Estimates, from a fitted model

The ML-estimated static dielectric constant of orthorhombic YTiNbO₆ (Pbcn) is generally given as 30.8.
% CdI: ML-estimated atomic volume = 33.9 Å³
At room temperature the ML-estimated volume per atom of Sm₂TlF₇ is approximately 16.17 Å³.
We study Ca₄.₉Cu₀.₁As₃O₁₂F, whose ML-estimated stiffness coefficient C33 is 297 GPa.